Estimates for ideal, clean interfaces

Q: What does estimated r2SCAN+rVV10 give for face-centered cubic Au(110) on polar orthorhombic ZrO₂(110) (remark: this method failed a lab check: work of separation)?
A: The work of separation W_sep is 1.11 J/m2.

Task: estimate the estimated r2SCAN+rVV10 result for the Al₂O₃(0001) (corundum type)/K(110) interface (remark: this method failed a lab check: a work of adhesion's change between two substrates).
Answer: work of separation W_sep 0.81 J/m2

Q: What does estimated r2SCAN+rVV10 give for tetragonal Ba₃TiS₅(001) on tetragonal BiOF(001)?
A: The work of separation W_sep is 0.68 J/m2.

Q: What does estimated r2SCAN+rVV10 give for cubic BaMoO₃(100) on cubic NiAl(110)?
A: The work of separation W_sep is 1.97 J/m2.

Q: What does estimated r2SCAN+rVV10 give for P63/mmc MnBi(10-10) on Cmcm NbB(111)?
A: The work of separation W_sep is 2.18 J/m2.

Task: estimate the estimated r2SCAN+rVV10 result for cubic Laves phase YPt₂(100) on rhombohedral SrCeN₂(101̄4) (remark: this method failed a lab check: work of separation).
Answer: work of separation W_sep 2.15 J/m2

Task: estimate the estimated r2SCAN+rVV10 result for Cmcm Nb2B3(111) on I4/mmm MoSi2(110).
Answer: work of separation W_sep 3.4 J/m2

Task: estimate the estimated r2SCAN+rVV10 result for cubic MgPd(100) on tetragonal SrO₂(001) (remark: this method failed a lab check: work of separation).
Answer: work of separation W_sep 5 J/m2

Q: What does estimated r2SCAN+rVV10 give for I41md NbP(101) on P-4m2 AlInP2(100) [zincblende (110)] (remark: this method failed a lab check: work of separation)?
A: The work of separation W_sep is 1.7 J/m2.

Q: What does estimated r2SCAN+rVV10 give for tetragonal Sn(100) on cubic YMg(110)?
A: The work of separation W_sep is 2.08 J/m2.

Task: estimate the estimated r2SCAN+rVV10 result for monoclinic InNbO₄(110) on orthorhombic GdAlO₃(001).
Answer: work of separation W_sep 2.56 J/m2

Q: What does estimated r2SCAN+rVV10 give for cubic SrMg(100) on orthorhombic ScGe₂(010)?
A: The work of separation W_sep is 2.17 J/m2.

Task: estimate the estimated r2SCAN+rVV10 result for tetragonal Mn₂Au(001) on cubic HfW₂(110).
Answer: work of separation W_sep 4.61 J/m2

Task: estimate the estimated r2SCAN+rVV10 result for cubic Ge(100) on tetragonal AlInAs₂(001) [zincblende (100)].
Answer: work of separation W_sep 0.98 J/m2

Q: What does estimated r2SCAN+rVV10 give for hexagonal TaSi₂(0001) on trigonal PtSe₂(0001)?
A: The work of separation W_sep is 1.1 J/m2.

Task: estimate the estimated r2SCAN+rVV10 result for cubic RuAl(110) on trigonal BaMg₂Sb₂(0001) (remark: this method failed a lab check: work of separation).
Answer: work of separation W_sep 1.95 J/m2

Task: estimate the estimated r2SCAN+rVV10 result for tetragonal NbAs(103) on orthorhombic NiSi(001).
Answer: work of separation W_sep 2.59 J/m2

Task: estimate the estimated r2SCAN+rVV10 result for tetragonal TaO₂(100) on tetragonal PtS(101) (remark: this method failed a lab check: work of separation).
Answer: work of separation W_sep 0.9 J/m2

Q: What does estimated r2SCAN+rVV10 give for β-Ta₂N(112̄1̄) on orthorhombic NbB(111)?
A: The work of separation W_sep is 4.47 J/m2.

Q: What does estimated r2SCAN+rVV10 give for P6222 NbSi2(10-10) on Pna21 BiInO3(100) (remark: this method failed a lab check: work of separation)?
A: The work of separation W_sep is 2.17 J/m2.

Task: estimate the estimated r2SCAN+rVV10 result for FeB-type ZrGe(010) on hexagonal C(0001).
Answer: work of separation W_sep 0.7 J/m2

Task: estimate the estimated r2SCAN+rVV10 result for cubic Ba₃SnO(100) on tetragonal ZrS(001).
Answer: work of separation W_sep 1 J/m2

Q: What does estimated r2SCAN+rVV10 give for cubic Cu₃VS₄(110) on monoclinic Cu₂GeSe₃(010)?
A: The work of separation W_sep is 0.74 J/m2.

Task: estimate the estimated r2SCAN+rVV10 result for SiC(110) (F4̄3m) on orthorhombic PtF₄(110).
Answer: work of separation W_sep 2.64 J/m2

Q: What does estimated r2SCAN+rVV10 give for orthorhombic Y₃Ge₄(001) on face-centered cubic Au(111)?
A: The work of separation W_sep is 2.34 J/m2.

Q: What does estimated r2SCAN+rVV10 give for hexagonal PdTe(101̄0) on face-centered cubic Au(100)?
A: The work of separation W_sep is 1.61 J/m2.

Task: estimate the estimated r2SCAN+rVV10 result for trigonal CaCd₂As₂(0001) on cubic PbSe(111).
Answer: work of separation W_sep 0.63 J/m2

Q: What does estimated r2SCAN+rVV10 give for Fd-3m Bi2Ir2O7(110) on Pm-3n Nb3Ge(110)?
A: The work of separation W_sep is 5.12 J/m2.

Q: What does estimated r2SCAN+rVV10 give for tetragonal Bi₂OS₂(001) on tetragonal Si₃Ge(210) [diamond structure (310)]?
A: The work of separation W_sep is 0.79 J/m2.

Q: What does estimated r2SCAN+rVV10 give for P4/mmm FePt(100) on P-4m2 Si3Ge(110) [diamond structure (100)] (remark: this method failed a lab check: work of separation)?
A: The work of separation W_sep is 3.47 J/m2.

Task: estimate the estimated r2SCAN+rVV10 result for I4/mmm TiAl3(001) on Fd-3m HfW2(100).
Answer: work of separation W_sep 4.85 J/m2

Q: What does estimated r2SCAN+rVV10 give for cubic NiAl(110) on cubic PtSn₂(111)?
A: The work of separation W_sep is 1.68 J/m2.